{"formula": "Ni3Te4", "sg": "Fd-3m", "xc": "ML-HSE06", "predicted bandgap energy [eV]": 0.00}
{"formula": "Mn3Hf5Cu2", "sg": "P-1", "xc": "ML-r2SCAN", "predicted bandgap energy [eV]": 0.00}
{"formula": "Mn3V4CdTeSe3", "sg": "P21/c", "xc": "ML-r2SCAN", "average electron effective mass [m₀]": 1.70}
{"formula": "Pb(001) on CaWO4(112) (scheelite structure)", "xc": "ML-r2SCAN+rVV10", "remark": "this method failed a lab check", "interface separation energy [J m⁻²]": 0.33}
{"formula": "NiMnAs2O7", "sg": "P21/c", "xc": "ML-r2SCAN+U", "elastic shear modulus [GPa]": 46.2}
{"formula": "Ho3Zn16B6Pd6Ru6", "sg": "R-3m", "xc": "ML-r2SCAN", "elastic shear modulus [GPa]": 71}
{"formula": "NbV2Zn3Pt25Rh6", "sg": "R-3m", "xc": "ML-r2SCAN", "Drude plasma energy ħΩ_p [eV]": 3.43}
{"formula": "Pt(001) on KCl(001) (rock salt structure)", "xc": "ML-r2SCAN+rVV10 with HSE06 band edges", "φBn [eV]": 3.32}
{"formula": "GaSi5", "sg": "Cmc21", "case": "(110) surface", "xc": "ML-r2SCAN", "workfunction [eV]": 4.66}
{"formula": "Si21.3Y14.6Ti3.6O38.1N22.4 glass", "xc": "ML-r2SCAN", "remark": "a learned potential made the glass", "formation energy per atom (ΔEf) [eV/atom]": -2.54}
{"formula": "Si21.5Al9.2La2.5Ti2.1O64.7 glass", "xc": "ML-r2SCAN", "remark": "a learned potential made the glass", "formation energy per atom (ΔEf) [eV/atom]": -3.04}
{"formula": "V6AlSb", "sg": "Amm2", "xc": "ML-r2SCAN+rVV10", "formation enthalpy [eV/atom]": -0.19}
{"formula": "amorphous Si76Al14La10 oxide", "xc": "ML-r2SCAN", "remark": "a learned potential made the glass", "predicted electronic band gap taking tail states into account [eV]": 4.45}
{"formula": "Tb6Fe3Sn2Ge4", "sg": "C2/m", "xc": "ML-r2SCAN", "K0 [GPa]": 80}
{"formula": "Si27.8Al4.7Ta1.4O66.1 glass", "xc": "an ML model of a learned potential", "mass density (ρ) [g/cc]": 2.43}
{"formula": "ZnY2O4", "sg": "Fd-3m", "case": "(211) surface", "xc": "ML-r2SCAN+rVV10", "surface energy per unit area [J m⁻²]": 1.26}
{"formula": "Sc3Ni2Ru", "sg": "P4/mmm", "xc": "ML-r2SCAN", "elastic shear modulus [GPa]": 56}
{"formula": "Mg2Al2GaAuO8", "sg": "P21/c", "xc": "ML-r2SCAN", "static k value": 10.1}
{"formula": "Cd6Te2SeS3", "sg": "R-3m", "case": "(0001) surface, from the bulk band edges", "xc": "ML-r2SCAN", "ionization potential [eV]": 5.75}
{"formula": "AgInCr4Se8", "sg": "F-43m", "xc": "ML-r2SCAN", "average LTC at 300 K excluding isotope scattering, from r2SCAN Boltzmann transport calculations [W/m-K]": 5.6}
{"formula": "Sr(OH)2", "sg": "P4332", "xc": "ML-r2SCAN", "remark": "without LO-TO splitting", "highest-frequency Γ mode without LO–TO splitting [cm⁻¹]": 3775}
{"formula": "AuGa2 on AlGaN2(0001)", "xc": "ML-r2SCAN", "specific interface energy γi [J m⁻²]": 1.24}
{"formula": "In16.6Sn14.6Zn7.3O61.5 glass", "xc": "ML-r2SCAN with HSE06's shift", "remark": "a learned potential made the glass; this method failed a lab check", "predicted optical band gap (Tauc) [eV]": 2.07}
{"formula": "VIr3–β-Ga2O3(001) interface", "xc": "ML-r2SCAN", "specific interface energy γi [J m⁻²]": 2.30}
{"formula": "corundum-structured In2O3(0001)–Re(0001) interface", "xc": "ML-r2SCAN+rVV10 with HSE06 band edges", "φBn [eV]": -0.37}
{"formula": "monoclinic HfS3(001)/perovskite PrScO3(100) interface", "xc": "ML-r2SCAN+rVV10 with HSE06 band edges", "remark": "4f levels left out", "valence band step from PrScO3 to HfS3 [eV]": 0.19}
{"formula": "trigonal BaSb2O6(10-11) grown on cubic GaAs(100)", "xc": "ML-r2SCAN+rVV10", "remark": "this method failed a lab check", "work of separation per unit area [J m⁻²]": 1.16}
{"formula": "HoWO4Cl", "sg": "C2/m", "xc": "ML-r2SCAN", "K0 [GPa]": 81}
{"formula": "HgBiAs", "sg": "R3m", "case": "neutral arsenic vacancy (VAs), arsenic-rich environment", "xc": "ML-r2SCAN", "defect formation energy [eV]": 1.00}
{"formula": "YSc3O6", "sg": "Ia-3", "case": "magnesium-for-scandium substitution (MgSc), optimal growth conditions for forming the defect", "xc": "ML-r2SCAN with HSE06 band edges", "remark": "further charges may be stable", "defect formation energy at mid-gap [eV]": 0.06}
{"formula": "FeHf glass (atomic ratio Fe:Hf = 76:24)", "xc": "ML-r2SCAN", "remark": "a learned potential made the glass", "mass density (ρ) [g/cc]": 10.11}
{"formula": "Sr3AlGe2", "sg": "Pnma", "case": "strontium diffusion via vacancies, path: the easiest", "xc": "ML-r2SCAN on a learned potential's paths", "migration energy [eV]": 0.63}